Estimated by a model fitted to DFT

Within surrogate r2SCAN+rVV10, MgAl2O4(100) [Fd-3m] covered by OsP2(101) [Pnnm] is found to have a work of separation (WoS) of 1.98 J/m².